README: all listed values are machine-learned estimates of what the stated method would give and should not be cited as calculations or measurements. Some random noise has been added.

According to ML-estimated HSE06, the pairing energy for neutral pair from neutral constituents (positive means attraction) for a Ca substitutional paired with a Zr substitutional (Ca_Si–Zr_Si) in diamond cubic Si (Fd-3m) equals 2.2 eV.
In ML-estimated HSE06, the pairing energy (energy released on pairing) for neutral defects associated with a pair made of an interstitial sodium atom and an interstitial nickel atom (Na_i–Ni_i) in α-germanium is about 1.11 eV.
The ML-estimated r²SCAN functional places the interfacial dopant segregation energy for sulfur at a site normally held by Ge at the boundary between Ge(110) and a film of Y₃Si₅ (remark: an idealized interface) at -2.3 eV.
In this work, the relaxed film-substrate work of separation for the TiN(001)/OsO₂(110) (rutile structure) boundary decorated with a sheet density of 7.5e14 chlorine atoms per cm² (remark: this method has passed no lab check, and failed one on pairs that react) at the ML-estimated r²SCAN+rVV10 level is 1.23 J m⁻².
System: interstitial molybdenum at the interface that Si(111) forms with VCoSi (remark: an idealized interface); functional: ML-estimated r²SCAN; dopant segregation energy (best interface site relative to the semiconductor interior, negative if the interface is preferred): about -2.6 eV.
Next is a nearest-neighbor S_F–Au_i pair in cubic CaF2, where ML-estimated HSE06 puts the pairing energy (neutral defects, isolated defects minus complex) at about 2.32 eV.
What does ML-estimated r²SCAN give for the segregation energy (energy change on moving the dopant from inside the semiconductor to its most stable interface site) of the HfW₂ (relaxed from COD 1538989)/Si(110) heterointerface hosting the B_i defect (remark: an idealized interface)? about -3.6 eV.
Our ML-estimated r²SCAN estimate of the relaxed work of separation for the Cr(110)/ZrO₂(111) (baddeleyite structure) junction incorporating 10.1 atoms/nm² of nitrogen (remark: not checked against measurements) is about 0.9 J m⁻².
[ML-estimated r²SCAN] The interfacial segregation energy for C₄₉-TiSi₂ (C49) on SiGe(001) with the magnesium-on-Si substitution at the interface (remark: an idealized interface) is -1.96 eV.
